Machine-learning estimates, not calculations

crystal	theory	remark	ideal work of separation [J m-2]
CaO$_2$(001) [I4/mmm] covered by AuSn(10$\bar{1}$1) [P6$_3$/mmc]	ML-predicted r2SCAN+rVV10	this method failed a lab check: work of separation	1.2
NaHoS$_2$(10$\bar{1}$4) [R$\bar{3}$m] covered by Cs(100) [Im$\bar{3}$m]	ML-predicted r2SCAN+rVV10	this method failed a lab check: work of separation	0.6
BaMoO$_4$(001) [I4$_1$/a] covered by Cu$_3$NbS$_4$(100) [P$\bar{4}$3m]	ML-predicted r2SCAN+rVV10	-	0.8
PdCoO$_2$(0001) [R$\bar{3}$m] covered by Ba$_3$SnO(100) [Pm$\bar{3}$m]	ML-predicted r2SCAN+rVV10	-	3.9
Ag(111) on ZrSi2(001) (C49 structure)	ML-predicted r2SCAN+rVV10	this method has passed no lab check, and failed one on pairs that react	2
NdTe(100) [Fm$\bar{3}$m] covered by Re(10$\bar{1}$0) [P6$_3$/mmc]	ML-predicted r2SCAN+rVV10	-	2.5
F-43m AlSb(111)B on R-3c Ga2O3(0001)	ML-predicted r2SCAN+rVV10	-	1.4
ZnS(0001)A [P6$_3$mc] covered by ZrPtGe(001) [Pnma]	ML-predicted r2SCAN+rVV10	this method failed a lab check: work of separation	1.9